Values estimated by a neural network:

Calculations on Mg3La on ZnO(0001) with ML-DFT (r2SCAN) yield an areal energy density of the interface of -6.90 J m-2.
Calculations on the Cd(0001)/fluorite-type SrF2(111) interface with ML-r2SCAN+rVV10 (remark: this method failed a lab check) yield a work of separation of 0.35 J m-2.
With ML-r2SCAN+rVV10, we obtain for amorphous Si32.7Al2.5O56.4N8.4 (remark: a learned potential made the glass) a volumetric mass density of 2.38 g/cm3.
Calculations on monoclinic BaLa2Ti3NiO14 [Cm] with ML-DFT (r2SCAN) yield an electron band mass of 6.6 mₑ.
With ML-HSE06, on the structure from r2SCAN+U, we obtain for triclinic Rb10Co4O9 [P1] a high-frequency dielectric constant of 3.00.
Calculations on cubic Ca2CeThSbAs3 [P213] with ML-r2SCAN+rVV10 yield a modulus of rigidity (G) of 37.0 GPa.
With ML-DFT (r2SCAN), we obtain for the Rh/AlSb(110) contact an areal energy density of the interface of -1.35 J m-2.
With ML-r2SCAN+rVV10 with HSE06 band edges, we obtain for orthorhombic Pb3O4(100) covered by hexagonal WC(10-10) (remark: this method failed a lab check) a Schottky barrier to the conduction band of 0.19 eV.
Calculations on a (-111)-oriented surface of triclinic Na3Pr3Te4Se2 [P-1] with ML-r2SCAN+rVV10 (remark: 4f levels left out) yield an IP of 5.06 eV.
With ML-r2SCAN+rVV10, from the Fermi surface, we obtain for rhombohedral LiMo6Te8 [R-3] an average plasma frequency of 1.34 eV.
Calculations on tetragonal TmSb2O4I [P4/mmm] with ML-DFT (r2SCAN) yield a static εr of 29.7.
With ML-r2SCAN+rVV10, we obtain for amorphous Si30.6Al9.1O31.4N29 (remark: a learned potential made the glass) a volumetric mass density of 2.83 g/cm3.
Calculations on TiH2 on Ga2AsSb(001) with ML-DFT (r2SCAN) yield an areal energy density of the interface of 0.98 J m-2.
Calculations on amorphous Te73Nb22Mo5 oxide with ML-r2SCAN+rVV10 (remark: a learned potential made the glass) yield a formation energy E_f of -1.58 eV atom⁻¹.
With ML-hybrid DFT (HSE06), we obtain for amorphous As29Te71 (remark: a learned potential made the glass) an estimated bandgap without tail states of 1.24 eV.
With ML-r2SCAN+rVV10 with HSE06 band edges, we obtain for P4/nmm CaHCl(001) on Fd-3m MgIn2S4(100) a ΔEv (CaHCl relative to MgIn2S4) of 0.21 eV.
Calculations on GeTiFe4 [F-43m] with ML-DFT (r2SCAN) yield a free-carrier plasma frequency of 2.98 eV.
With ML-r2SCAN+rVV10, we obtain for cubic V4GeSe8 [F-43m] a free-carrier plasma frequency of 1.20 eV.
Calculations on NiSi2(111)/single-layer Sb2Te3 with ML-r2SCAN+rVV10 yield an unrelaxed interfacial cleavage energy of 0.59 J m-2.
Calculations on Hf6CrSe2 [P-62m] with ML-DFT (r2SCAN) yield a free-carrier plasma frequency of 2.41 eV.
Calculations on the (100) surface of MgY3Pd4 [Pm] with ML-DFT (r2SCAN) yield a surface energy γ of 1.20 J m-2.
With an ML model of the study of adsorption in HSE06 (starting from r2SCAN's structures), we obtain for the (10-1) surface of AgZn4GaS6 [C2] a CO adsorption energy (HSE06) of -0.38 eV.
Calculations on tetragonal LaPr2InPd6Pt2Au2 [P4/mmm] with ML-DFT (r2SCAN) yield a free-carrier plasma frequency of 3.62 eV.
With ML-r2SCAN+rVV10, we obtain for the (02-27) surface of Cr3Sn2SbAs9 [R-3m] a work function of 4.74 eV.